Surrogate-model predictions

According to surrogate HSE06, F on C's site next to Mg on Si's site in 4H-SiC (P63mc) (remark: shallow levels aren't counted) has a E(0/-1) − E_VBM of 1.88 eV.

According to ML-estimated HSE06, a nearest-neighbor pair of a Mn_i interstitial and Ca replacing a Hf atom in monoclinic HfO2 (remark: shallow levels aren't counted) has a +3/+2 charge-state transition energy above the VBM of 0.86 eV.

According to surrogate HSE06, a complex of a single Be atom replacing Si and a vacant Si site at nearest-neighbour separation in α-quartz SiO2 (P3221) (remark: shallow levels aren't counted) has a -2/-4 ionization level above the VBM of 5.66 eV.

At the ML-predicted HSE06 level, substitutional zinc on the silicon sublattice beside lanthanum on the silicon site in β-Si3N4 (remark: shallow levels aren't counted) shows a transition level above valence band (-1/-2) of 1.75 eV.

At the surrogate HSE06 level, the Fe_Al-Y_Al pair in alpha-Al2O3 (remark: shallow levels aren't counted) shows a ε(0/-1) above the valence band maximum of 4.2 eV.

At the ML-predicted HSE06 level, W at a site normally held by Si immediately neighbouring the P-on-Si substitution in hafnon, HfSiO4 (remark: shallow levels aren't counted) shows a transition level above valence band (-1/-2) of 6.27 eV.

According to estimated HSE06, the 1NN complex of Ga occupying one As site with a single Ca atom replacing Ga in zinc-blende GaAs (F-43m) (remark: shallow levels aren't counted) has a 0/-1 thermodynamic level (from VBM) of 0.55 eV.

At the ML-HSE06 level, an interstitial Co atom next to an extra O atom between lattice sites in β-Ga2O3 (remark: shallow levels aren't counted) shows a (0/-1) level measured from the valence band maximum of 3.33 eV.

At the ML-estimated HSE06 level, the V_O-Co_i complex in HfZrO4 (Pc) (an ordered alloy) (remark: shallow levels aren't counted) shows a +1/0 level, VBM-referenced of 4.29 eV.

At the ML-predicted HSE06 level, a nearest-neighbor pair of an iron interstitial and an extra, interstitial carbon atom in silicon (remark: shallow levels aren't counted) shows a +1/0 ionization level above the VBM of 0.33 eV.

According to estimated HSE06, interstitial Cl beside P at a Ge site in germanium (remark: shallow levels aren't counted) has a E(+2/+1) − E_VBM of 0.27 eV.

At the surrogate HSE06 level, B on C's site next to interstitial H in C (Fd-3m) (remark: shallow levels aren't counted) shows a ε(0/-1) above the valence band maximum of 3.82 eV.